Machine-learning estimates for real and hypothetical materials (not calculations).

* Zn3Se2Te (Cc), neutral Se vacancy, Se-rich: ML-r2SCAN E_f 3.77 eV
* hafnium (P63/mmc), dilute Ru impurity: ML-r2SCAN solution enthalpy referenced to the pure solute element 0.50 eV
* K0.5Na0.5Ta0.5Nb0.5O3/KxAg1−xTaO3 (x = 0.5), coherently strained to (001)-oriented SrZrO3: an ML model of a dielectric-dependent hybrid + SOC (remark: this method failed a lab check) valence band offset ΔE_v (positive if lower in K0.5Ag0.5TaO3) 0.01 eV
* ZrRhPdCu (Pmmm): ML-r2SCAN bulk modulus K 189 GPa
* vanadium trialuminide (I4/mmm): ML-r2SCAN ω_p 1.22 eV
* Al3Sc (111)/LaAlO3 (10−10) (rhombohedral perovskite type) interface: ML-r2SCAN+rVV10 with HSE06 band edges electron Schottky barrier 1.34 eV
* amorphous HfKON (30.1 at.% Hf, 12.3 at.% K, 39.7 at.% O and 17.8 at.% N): ML-r2SCAN+rVV10 (remark: a learned potential made the glass) density 7.97 g/cc
* Tl3Li4Lu7SnO16 (R3m): ML-HSE06 (remark: without LO-TO splitting) highest-frequency Γ mode without LO–TO splitting 728 cm^-1
* NiTe2O5 (C2/c), (11-2) surface: ML-r2SCAN+rVV10 specific surface energy 0.53 J m⁻²
* Ti2CdAu (Fm-3m), (110) surface plane: ML-r2SCAN specific surface energy 1.43 J m⁻²
* Al4GeO8 (C2/m): ML-r2SCAN static ε_r 8.1
* film of β-Ta2N (11-2-1) on scheelite-type CaZnF4 (001): ML-r2SCAN+rVV10 (remark: this method failed a lab check) work per unit area to separate the interface into two free surfaces 1.81 J m⁻²